Ba2InAlO5(112) (space group Imma, No. 74)
functional: ML-r²SCAN
ionization energy: 4.9 eV

Cd3SSe2(11-20) (space group P3m1, No. 156)
functional: ML-r²SCAN+rVV10
ionization energy: 6.1 eV